Values estimated by a neural network for known or invented materials.

With ML-DFT (r2SCAN), we obtain for Ce4HfO10 (I4/m) a cohesive energy (E_coh) of 7.13 eV per atom.
Calculations on As4NaPd6 (P-6m2) with ML-DFT (r2SCAN) yield a cohesive energy (E_coh) of 3.82 eV per atom.
Calculations on CuCaZn2Se4 (I-42m) with ML-DFT (r2SCAN) yield a cohesive energy (E_coh) of 3.28 eV per atom.
Calculations on UIr3P (Pm-3m) with ML-DFT (r2SCAN) yield a cohesive energy (E_coh) of 6.74 eV per atom.
Calculations on In3SnBr5 (P212121) with ML-r2SCAN+rVV10 yield a cohesive energy (E_coh) of 2.91 eV per atom.
Calculations on AgBaZn (P63/mmc) with ML-DFT (r2SCAN) yield a cohesive energy (E_coh) of 2.32 eV per atom.
With ML-DFT (r2SCAN), we obtain for B6ScTi2 (P6/mmm) a cohesive energy (E_coh) of 6.62 eV per atom.
With ML-DFT (r2SCAN), we obtain for Ga3In3Pd4Ta3W3 (P-1) a cohesive energy (E_coh) of 5.26 eV per atom.
With ML-DFT (r2SCAN), we obtain for AsBi8O32Sb7 (P-1) a cohesive energy (E_coh) of 4.13 eV per atom.
With ML-DFT (r2SCAN), we obtain for ScZrCu2Fe4 (Amm2) a cohesive energy (E_coh) of 4.59 eV per atom.
Calculations on Ba2BiMo2NaS10 (Amm2) with ML-r2SCAN+rVV10 yield a cohesive energy (E_coh) of 4.29 eV per atom.
With ML-DFT (r2SCAN), we obtain for Ge12HfPt4 (Im-3) a cohesive energy (E_coh) of 4.68 eV per atom.
Calculations on Cs16Cu8IrO4(MoO4)7 (P1) with ML-DFT (r2SCAN) yield a cohesive energy (E_coh) of 4.51 eV per atom.
Calculations on AlGe2HO6 (Pmn21) with ML-DFT (r2SCAN) yield a cohesive energy (E_coh) of 5.11 eV per atom.
With ML-r2SCAN+rVV10, we obtain for Cl4I2MoRb2 (Fmmm) a cohesive energy (E_coh) of 3.23 eV per atom.
With ML-DFT (r2SCAN), we obtain for GaPd2Y6 (P1) a cohesive energy (E_coh) of 4.55 eV per atom.
With ML-DFT (r2SCAN), we obtain for Cu2SnZr (Fm-3m) a cohesive energy (E_coh) of 4.36 eV per atom.
With ML-DFT (r2SCAN), we obtain for V2Al3Ga3 (Immm) a cohesive energy (E_coh) of 3.81 eV per atom.
With ML-DFT (r2SCAN), we obtain for Ca2Co19IrMg4Y4 (Cmmm) a cohesive energy (E_coh) of 4.23 eV per atom.
With ML-DFT (r2SCAN), we obtain for Cu7Fe16Ga2Nb12 (R3m) a cohesive energy (E_coh) of 4.99 eV per atom.
Calculations on AlCuPtSe (I212121) with ML-r2SCAN+rVV10 yield a cohesive energy (E_coh) of 4.71 eV per atom.
With ML-DFT (r2SCAN), we obtain for Ir2YZn3 (Cmcm) a cohesive energy (E_coh) of 4.24 eV per atom.
Calculations on ZrNi9Zn2 (P4/mmm) with ML-DFT (r2SCAN) yield a cohesive energy (E_coh) of 4.43 eV per atom.
With ML-DFT (r2SCAN), we obtain for Ba2PdZn3 (Fmmm) a cohesive energy (E_coh) of 2.43 eV per atom.
With ML-r2SCAN+rVV10, we obtain for Br12CsGe4RbSb2 (C2/c) a cohesive energy (E_coh) of 2.90 eV per atom.
With ML-r2SCAN+rVV10, we obtain for CuH20C23N6F (Pm) a cohesive energy (E_coh) of 5.09 eV per atom.
With ML-DFT (r2SCAN), we obtain for AlCaLaRh2 (Imm2) a cohesive energy (E_coh) of 4.87 eV per atom.
Calculations on Be2DyNi3 (P6/mmm) with ML-DFT (r2SCAN) yield a cohesive energy (E_coh) of 4.78 eV per atom.
Calculations on Ta2Co6B (Fm-3m) with ML-DFT (r2SCAN) yield a cohesive energy (E_coh) of 5.84 eV per atom.
Calculations on AlRh2Sr2 (Immm) with ML-DFT (r2SCAN) yield a cohesive energy (E_coh) of 4.15 eV per atom.
Calculations on Pd3Au3Al2 (Pmm2) with ML-DFT (r2SCAN) yield a cohesive energy (E_coh) of 4.23 eV per atom.
With ML-DFT (r2SCAN), we obtain for In12NiSc4 (Im-3m) a cohesive energy (E_coh) of 3.24 eV per atom.